Estimates for ideal, clean interfaces

[surrogate r2SCAN+rVV10] Pnma IrSi(010) on P-3m1 TiTe2(0001): work of separation = 1.15 J/m²
[surrogate r2SCAN+rVV10] I4/mmm TaNi2(001)/F-43m gallium phosphide (110) junction (remark: this method failed a lab check: work of separation): work of separation = 3.16 J/m²
[surrogate r2SCAN+rVV10] Fm-3m LaMg3(100)/Fm-3m barium oxide (100) junction (remark: this method failed a lab check: work of separation): work of separation = 1.26 J/m²
[surrogate r2SCAN+rVV10] Cmcm SrSn(111)/I4_1/a calcium tungstate (101) junction (remark: this method failed a lab check: work of separation): work of separation = 0.61 J/m²
[surrogate r2SCAN+rVV10] I-42d silver indium sulfide (110)/Fd-3m germanium(111) junction: work of separation = 1.17 J/m²
[surrogate r2SCAN+rVV10] Pm-3m barium zirconate (100)/Pm-3m rubidium auride (100) junction: work of separation = 0.78 J/m²
[surrogate r2SCAN+rVV10] Cmcm SrSn(001) on P63/mcm Sc5Si3(10-10): work of separation = 1.45 J/m²
[surrogate r2SCAN+rVV10] Pm-3m nickel monoaluminide (110)/Pnma Sr3SiO(010) junction (remark: this method failed a lab check: work of separation): work of separation = 1.29 J/m²
[surrogate r2SCAN+rVV10] P4/mmm CuAu(110)/I-42d silver aluminum sulfide (110) junction (remark: this method failed a lab check: work of separation): work of separation = 1.2 J/m²
[surrogate r2SCAN+rVV10] Fm-3m thorium monoselenide (100)/P4/nmm barium hydride chloride (101) junction (remark: this method failed a lab check: work of separation): work of separation = 0.99 J/m²
[surrogate r2SCAN+rVV10] Fd-3m LaMg2(100) on Fm-3m NaF(100) (remark: this method failed a lab check: work of separation): work of separation = 0.58 J/m²
[surrogate r2SCAN+rVV10] Fm-3m Cu(110) on F-43m GaP(110) (remark: this method failed a lab check: work of separation): work of separation = 1.86 J/m²
[surrogate r2SCAN+rVV10] P4/mmm NbIr(100)/P6_3/mmc Ti2GaN(0001) junction: work of separation = 5.69 J/m²
[surrogate r2SCAN+rVV10] titanium nitride (001) bonded to TaN-terminated tantalum nitride (10−11) (tungsten carbide type) (remark: this method has passed no lab check, and failed one on pairs that react): work of separation = 2.17 J/m²
[surrogate r2SCAN+rVV10] P4_2/mnm iridium oxide (101)/Fm-3m Co2FeGa(111) junction: work of separation = 4 J/m²
[surrogate r2SCAN+rVV10] I4_1/amd tin(100)/Pm-3m ScPt(110) junction: work of separation = 1.8 J/m²
[surrogate r2SCAN+rVV10] Fm-3m lanthanum bismuthide (100)/P6_3/mmc AuSn(10-11) junction: work of separation = 1.25 J/m²
[surrogate r2SCAN+rVV10] Pm-3m praseodymium hexaboride (111)/Pm-3m ZrIr3(111) junction: work of separation = 4.44 J/m²
[surrogate r2SCAN+rVV10] I4/mmm indium(101)/P6_3/mmc thulium(10-11) junction: work of separation = 2.33 J/m²
[surrogate r2SCAN+rVV10] R-3m diyttrium carbide (0001)/R-3m KPrS2(10-14) junction (remark: this method failed a lab check: work of separation): work of separation = 0.96 J/m²
[surrogate r2SCAN+rVV10] scandium(0001) bonded to CrB-type tantalum monoboride (101) (remark: this method has passed no lab check, and failed one on pairs that react): work of separation = 3.69 J/m²
[surrogate r2SCAN+rVV10] P6_3/mmc chromium aluminum carbide (0001)/Fm-3m holmium nitride (100) junction (remark: this method failed a lab check: work of separation): work of separation = 2.95 J/m²
[surrogate r2SCAN+rVV10] rhodium(001) bonded to ruthenium diboride-type ruthenium diboride (210) (remark: this method has passed no lab check, and failed one on pairs that react): work of separation = 4.45 J/m²
[surrogate r2SCAN+rVV10] Fm-3m NbN(100) on Fm-3m ZrC(100): work of separation = 1.71 J/m²
[surrogate r2SCAN+rVV10] Fd-3m LaPt2(110)/P4/nmm calcium hydride chloride (001) junction (remark: this method failed a lab check: work of separation): work of separation = 0.49 J/m²
[surrogate r2SCAN+rVV10] Pm-3m Ni3Si(110) on P21/c MoO2(100): work of separation = 2.22 J/m²
[surrogate r2SCAN+rVV10] Pm-3m Ti3AlN(110) on Pnma PtSi(101): work of separation = 4.04 J/m²
[surrogate r2SCAN+rVV10] I4/mcm Mo5Si3(110) on R-3m YOF(0001) (remark: this method failed a lab check: work of separation): work of separation = 0.73 J/m²
[surrogate r2SCAN+rVV10] Fm-3m Co2MnSi(110)/P4/nmm lanthanum oxyfluoride (001) junction (remark: this method failed a lab check: work of separation): work of separation = 0.87 J/m²
[surrogate r2SCAN+rVV10] Fm-3m potassium hexafluorosilicate (110)/Fd-3m magnesium aluminate (110) junction: work of separation = 0.73 J/m²
[surrogate r2SCAN+rVV10] P-3m1 zirconium ditelluride (0001)/Pm-3m Ni3Ge(100) junction: work of separation = 1.87 J/m²
[surrogate r2SCAN+rVV10] F-43m AlAs(100) on P4/nmm PrOBr(001): work of separation = 0.59 J/m²